ML-r2SCAN meta-GGA gives hexagonal Zn$_{12}$P$_7$ in No. 174 an interband ε2 (1 eV) of 3.45.

ML-r²SCAN+rVV10 gives Ba2NbP8Ru6Rh in R3m an interband ε2 (1 eV) of 18.4.

ML-r2SCAN meta-GGA gives hexagonal Mg$_5$PtIn in No. 189 an interband ε2 (1 eV) of 36.6.

ML-r2SCAN meta-GGA gives tetragonal Pd$_4$NiPt$_5$ in No. 123 an interband ε2 (1 eV) of 47.5.

ML-r2SCAN meta-GGA predicts that tetragonal Li$_2$MgNi$_4$Ga in No. 123 has an interband ε2 (1 eV) of 34.1.

ML-r2SCAN meta-GGA predicts that monoclinic Sc4ITeSe2 in No. 10 has an interband ε2 (1 eV) of 18.7.

ML-r2SCAN meta-GGA gives tetragonal Sc$_2$Co$_2$In in No. 127 an interband ε2 (1 eV) of 36.3.

ML-r2SCAN meta-GGA predicts that hexagonal MnPtSi in No. 189 has an interband ε2 (1 eV) of 25.8.

ML-r2SCAN meta-GGA predicts that orthorhombic Ca$_2$ScO$_3$ in No. 71 has an interband ε2 (1 eV) of 1.04.

ML-r2SCAN meta-GGA gives monoclinic Ca$_8$NiIn$_2$ in No. 12 an interband ε2 (1 eV) of 29.2.

ML-r2SCAN meta-GGA predicts that tetragonal Sr$_2$MgAg$_3$Sn$_4$ in No. 115 has an interband ε2 (1 eV) of 18.6.

ML-r2SCAN meta-GGA gives trigonal InGa$_2$Cu$_6$GeRh$_6$ in No. 164 an interband ε2 (1 eV) of 28.6.

ML-r2SCAN meta-GGA gives YPt2Sn in Fm-3m an interband ε2 (1 eV) of 37.0.

ML-r2SCAN meta-GGA gives rhombohedral BaMg$_2$AgAu$_4$ in No. 166 an interband ε2 (1 eV) of 37.6.

ML-r2SCAN meta-GGA gives tetragonal Ir$_5$Sn$_6$Bi in No. 107 an interband ε2 (1 eV) of 23.6.

ML-r2SCAN meta-GGA gives Ru5GaB4 in P4/mmm an interband ε2 (1 eV) of 13.8.

ML-r2SCAN meta-GGA predicts that La4FeY2 in C2/m has an interband ε2 (1 eV) of 41.0.

ML-r2SCAN meta-GGA gives orthorhombic Ca$_6$Mg$_3$Al$_4$Ga$_2$Ag$_6$ in No. 22 an interband ε2 (1 eV) of 37.1.

ML-r2SCAN meta-GGA predicts that hexagonal Hf$_3$IrAl$_3$Ge$_2$ in No. 189 has an interband ε2 (1 eV) of 26.1.

ML-r2SCAN meta-GGA gives hexagonal MgPt$_6$As$_3$P in No. 187 an interband ε2 (1 eV) of 32.9.

ML-r2SCAN meta-GGA gives tetragonal Ni$_3$IrGe$_4$ in No. 139 an interband ε2 (1 eV) of 30.9.

ML-r2SCAN meta-GGA predicts that cubic Ti$_{15}$Al$_{45}$Sn$_{12}$Rh$_4$ in No. 220 has an interband ε2 (1 eV) of 45.3.

ML-r2SCAN meta-GGA gives tetragonal Ta$_3$Ge$_2$ in No. 127 an interband ε2 (1 eV) of 38.2.

ML-r2SCAN meta-GGA gives rhombohedral Ba$_2$La$_{17}$ in No. 166 an interband ε2 (1 eV) of 50.0.

ML-r2SCAN meta-GGA gives hexagonal Mg$_2$PdAl in No. 194 an interband ε2 (1 eV) of 12.2.

ML-r2SCAN meta-GGA predicts that LaPd2Au2Fe in Cmmm has an interband ε2 (1 eV) of 33.3.

ML-r2SCAN meta-GGA gives cubic ZrNbAs$_2$ in No. 229 an interband ε2 (1 eV) of 26.1.

ML-r2SCAN meta-GGA gives monoclinic Ba$_2$Mg$_6$In in No. 12 an interband ε2 (1 eV) of 40.0.

ML-r2SCAN meta-GGA predicts that Hf3Cu2Ga in P4/mmm has an interband ε2 (1 eV) of 35.2.

ML-r2SCAN meta-GGA gives orthorhombic Zr$_4$SiC$_2$ in No. 63 an interband ε2 (1 eV) of 24.3.

ML-r2SCAN meta-GGA predicts that monoclinic LaVAl$_2$ in No. 12 has an interband ε2 (1 eV) of 32.0.

ML-r2SCAN meta-GGA gives tetragonal Cu$_4$W$_4$Mn$_3$ in No. 139 an interband ε2 (1 eV) of 43.0.